Ag11 In2 Zn7 (space group P4/mmm) / ML-DFT (r2SCAN) / intrinsic resistivity at 300 K 8.9 μΩ·cm
TiW3N6 (space group P63/mcm) / ML-DFT (r2SCAN) / intrinsic resistivity at 300 K 93 μΩ·cm